Learned estimates of DFT results for materials that may not exist (not first-principles results):

BaO(100) (Fm-3m)/InGaN2(100) (Pmc21) [wurtzite (11-20)] stack
functional: ML-r2SCAN+rVV10 with HSE06 band edges
valence band step from InGaN2 to BaO: -1.58 eV

Mn2FeGeO6 (space group Pna21)
functional: ML-r2SCAN
incompressibility: 152 GPa